Compound, Space group, Case, Theory, Result
Nd7CO10, "P212121, no. 19", 300 K, ML-r2SCAN, k_L (no isotope scattering) 2.04 W m⁻¹ K⁻¹
K3Ba2Li3Te4Se5, "C2/c, no. 15", -, ML-r2SCAN, "isotropic average of the lattice thermal conductivity tensor at room temperature without isotopic disorder (phonon Boltzmann equation, r2SCAN meta-GGA) 0.63 W m⁻¹ K⁻¹"
BaMg2FeH8, "P-3m1, no. 164", 300 K, ML-r2SCAN, k_L (no isotope scattering) 6.5 W m⁻¹ K⁻¹
Sn2TeF2, "P-3m1, no. 164", -, ML-r2SCAN+rVV10, "isotropic average of the lattice thermal conductivity tensor at room temperature without isotopic disorder (phonon Boltzmann equation, r2SCAN meta-GGA) 1.17 W m⁻¹ K⁻¹"
AgMgAlTe3, "Cm, no. 8", 300 K, ML-r2SCAN+rVV10, k_L (no isotope scattering) 2.25 W m⁻¹ K⁻¹
In6As2Se5S, Cm, at 300 K, ML-r2SCAN+rVV10, k_L (no isotope scattering) 2.82 W m⁻¹ K⁻¹
CaCdSe2, Pmn21, temperature: 300, ML-r2SCAN+rVV10, "isotropic average of the lattice thermal conductivity tensor at room temperature without isotopic disorder (phonon Boltzmann equation, r2SCAN meta-GGA) 2.26 W m⁻¹ K⁻¹"
NaBaSbUO7, Ama2, -, ML-r2SCAN, "isotropic average of the lattice thermal conductivity tensor at room temperature without isotopic disorder (phonon Boltzmann equation, r2SCAN meta-GGA) 2.02 W m⁻¹ K⁻¹"
YPO4, "I41/amd, no. 141", temperature: 300, ML-r2SCAN, "isotropic average of the lattice thermal conductivity tensor at room temperature without isotopic disorder (phonon Boltzmann equation, r2SCAN meta-GGA) 18.0 W m⁻¹ K⁻¹"
Mg2Cd4B2As4O19, "R3, no. 146", 300 K, ML-r2SCAN, k_L (no isotope scattering) 2.44 W m⁻¹ K⁻¹
FeMnMoO6, "P42nm, no. 102", 300 K, ML-r2SCAN+U, k_L (no isotope scattering) 10.2 W m⁻¹ K⁻¹
NaCdSiAg3Se4S, "P-1, no. 2", -, ML-r2SCAN+rVV10, "isotropic average of the lattice thermal conductivity tensor at room temperature without isotopic disorder (phonon Boltzmann equation, r2SCAN meta-GGA) 0.307 W m⁻¹ K⁻¹"
ZnSc3GaAl2O10, "C2/c, no. 15", -, ML-r2SCAN, "isotropic average of the lattice thermal conductivity tensor at room temperature without isotopic disorder (phonon Boltzmann equation, r2SCAN meta-GGA) 8.3 W m⁻¹ K⁻¹"
Gd3BVS7, "P21/c, no. 14", 300 K, ML-r2SCAN, k_L (no isotope scattering) 1.79 W m⁻¹ K⁻¹
Cs2Zr2Si2O9, "Pca21, no. 29", 300 K, ML-r2SCAN, k_L (no isotope scattering) 1.50 W m⁻¹ K⁻¹
Li4La3YO8, "P-31c, no. 163", 300 K, ML-r2SCAN, k_L (no isotope scattering) 2.16 W m⁻¹ K⁻¹
SbBa, "Pnma, no. 62", 300 K, ML-r2SCAN+rVV10, k_L (no isotope scattering) 1.42 W m⁻¹ K⁻¹
BaAl4Cd2Sb4As2, "I-42d, no. 122", 300 K, ML-r2SCAN+rVV10, k_L (no isotope scattering) 1.84 W m⁻¹ K⁻¹
CaGeS2, Pmc21, -, ML-r2SCAN, "isotropic average of the lattice thermal conductivity tensor at room temperature without isotopic disorder (phonon Boltzmann equation, r2SCAN meta-GGA) 2.48 W m⁻¹ K⁻¹"
YOF, "P4/nmm, no. 129", temperature: 300, ML-r2SCAN, "isotropic average of the lattice thermal conductivity tensor at room temperature without isotopic disorder (phonon Boltzmann equation, r2SCAN meta-GGA) 5.7 W m⁻¹ K⁻¹"
Zn3Te2S, "P3m1, no. 156", -, ML-r2SCAN+rVV10, "isotropic average of the lattice thermal conductivity tensor at room temperature without isotopic disorder (phonon Boltzmann equation, r2SCAN meta-GGA) 9.4 W m⁻¹ K⁻¹"
NiAu3O6, "P3121, no. 152", 300 K, ML-r2SCAN+U, k_L (no isotope scattering) 10.1 W m⁻¹ K⁻¹
In3GaGe10N16, P1, at 300 K, ML-r2SCAN, k_L (no isotope scattering) 13.2 W m⁻¹ K⁻¹
CrInTe3, "R3m, no. 160", temperature: 300, ML-r2SCAN+rVV10, "isotropic average of the lattice thermal conductivity tensor at room temperature without isotopic disorder (phonon Boltzmann equation, r2SCAN meta-GGA) 6.0 W m⁻¹ K⁻¹"
Zr3Cd5Hg4WSe12S5, "P-1, no. 2", 300 K, ML-r2SCAN+rVV10, k_L (no isotope scattering) 0.63 W m⁻¹ K⁻¹
CdFe3Cu8Po4Te8Se8, "C2/c, no. 15", -, ML-r2SCAN+rVV10, "isotropic average of the lattice thermal conductivity tensor at room temperature without isotopic disorder (phonon Boltzmann equation, r2SCAN meta-GGA) 1.38 W m⁻¹ K⁻¹"
La3AsS3, "P213, no. 198", 300 K, ML-r2SCAN, k_L (no isotope scattering) 1.64 W m⁻¹ K⁻¹
Cs6Fe2Cu3Hg3Cl22, "P-1, no. 2", 300 K, ML-r2SCAN+U+rVV10, k_L (no isotope scattering) 0.39 W m⁻¹ K⁻¹
SrYGaO4, P212121, -, ML-r2SCAN, "isotropic average of the lattice thermal conductivity tensor at room temperature without isotopic disorder (phonon Boltzmann equation, r2SCAN meta-GGA) 3.7 W m⁻¹ K⁻¹"
Zn3(AsO4)2, I-43d, at 300 K, ML-r2SCAN, k_L (no isotope scattering) 2.59 W m⁻¹ K⁻¹
Li3Sc3ZrS8, "I-42d, no. 122", 300 K, ML-r2SCAN, k_L (no isotope scattering) 2.71 W m⁻¹ K⁻¹
Rb2InI3, "C2/m, no. 12", 300 K, ML-r2SCAN+rVV10, k_L (no isotope scattering) 0.38 W m⁻¹ K⁻¹